Machine-learning estimates, not calculations

- ruthenium dioxide (100) [P4<sub>2</sub>/mnm] on a Pd<sub>4</sub>Se(100) [P-42<sub>1</sub>c] substrate: ML-r²SCAN+rVV10 work of separation 1.87 J/m²
- rhodium silicide (110) [P2<sub>1</sub>3] on a CaAg(001) [Cmcm] substrate: ML-r²SCAN+rVV10 work of separation 2.14 J/m²
- copper aluminum oxide (11-20) [P6<sub>3</sub>/mmc] on a barium nickelate (10-10) [P6<sub>3</sub>/mmc] substrate: ML-r²SCAN+rVV10 work of separation 0.68 J/m²
- tantalum diboride (10-11) [P6/mmm] on a titanium trisulfide (001) [P2<sub>1</sub>/m] substrate: ML-r²SCAN+rVV10 (remark: this method failed a lab check: work of separation) work of separation 0.85 J/m²